{"formula": "Y5Zn4Ni5RhAu", "sg": "I4/mcm", "case": "(101) surface plane", "xc": "ML-DFT-PBEsol", "workfunction [eV]": 3.52}
{"formula": "Ge/Si0.5625Ge0.4375, (110) orientation, at the in-plane lattice constant of Si0.25Ge0.75", "xc": "ML-HSE06+SOC", "remark": "this method failed a lab check", "ΔEc (Si0.5625Ge0.4375 relative to Ge) [eV]": -0.17}
{"formula": "CdAlPTe", "sg": "R3m", "case": "C_P defect", "xc": "an ML model of the study of a defect (r²SCAN, against HSE06's band edges)", "remark": "further charges may be stable", "E_form (mid-gap Fermi level, growth conditions favoring the defect) [eV]": 1.89}
{"formula": "CsPaP2", "sg": "R-3m", "case": "(11-26) surface plane", "xc": "an ML model of the study of adsorption in HSE06 (starting from r²SCAN's structures)", "ΔE_ads(CO) at the HSE06 level [eV]": -0.84}
{"formula": "RbPdFeF6", "sg": "P-1", "xc": "ML-DFT-HSE06", "predicted energy band gap [eV]": 3.10}
{"formula": "RbNaTe", "sg": "P4/nmm", "case": "(001) surface", "xc": "ML-r²SCAN+rVV10", "ionization energy [eV]": 3.34}
{"formula": "amorphous Ta50Si26Zr24 oxide", "xc": "ML-DFT-r2SCAN", "remark": "a learned potential made the glass", "zero-frequency dielectric constant": 13.6}
{"formula": "Zr2GeO6", "sg": "P321", "xc": "ML-r²SCAN0", "high-frequency dielectric constant": 4.06}
{"formula": "Ba6PtCu", "sg": "R-3", "case": "(10-17) surface plane", "xc": "ML-DFT-r2SCAN", "workfunction [eV]": 2.37}
{"formula": "tetragonal MoSi2(110)/orthorhombic Cs2S3(110) contact", "xc": "ML-r²SCAN+rVV10 with HSE06 band edges", "remark": "this method failed a lab check", "electron barrier height [eV]": 1.52}
{"formula": "Hf(CN2)2", "sg": "C2/c", "xc": "ML-r²SCAN and r²SCAN+rVV10", "high-frequency dielectric constant": 4.40}
{"formula": "SrMg5Pd3", "sg": "Cmcm", "xc": "ML-DFT-r2SCAN", "predicted energy band gap [eV]": 0.00}
{"formula": "GdNaO2", "sg": "R-3m", "case": "temperature: 300", "xc": "ML-DFT-r2SCAN", "isotope-pure κph at room temperature, averaged over directions (BTE, r2SCAN) [W/mK]": 6.7}
{"formula": "Y4Ga2Co3Ni3", "sg": "P2/m", "case": "(013) surface", "xc": "ML-DFT-r2SCAN", "workfunction [eV]": 3.53}
{"formula": "CoSi2(110)–1L-Bi2Se3 interface", "xc": "ML-r²SCAN+rVV10 with HSE06 band edges", "remark": "this method failed a lab check", "electron barrier height [eV]": -0.61}
{"formula": "Sn3(IO4)2", "sg": "Pnnm", "case": "(210) surface plane", "xc": "ML-DFT-r2SCAN", "specific surface energy [J/m^2]": 0.24}